Estimates, from a fitted model

For each compound: ML-estimated hardness H [GPa]; ML-estimated bulk modulus [GPa]; ML-estimated room-temperature thermal conductivity [W/(cm K)]
Co7As6 [#166]: 6.5 142 0.09
CeFeGe: 6.3 73 0.029
Ho15B14C19: 4.90 123 0.27
ZrSn: 5.1 105 0.14
TaMnNbMo: 7.5 216 0.33
P2Se7: 0.61 12.7 0.017
Fe5SB2: 10.2 182 0.12
Ta0.2W0.8C: 23.6 393 0.56
NbNi2: 4.58 202 0.49
Re0.33W0.67: 7.5 349 0.36
Mg2Rh5PbB2: 7.8 176 0.34
Tb0.99Gd0.01H3: 6.5 84 0.054
LuFe3B2: 11.9 184 0.14
PrRh1.99Si1.01C: 7.6 159 0.12
LaKTbO3: 5.3 90 0.18
HgOs: 2.45 159 0.29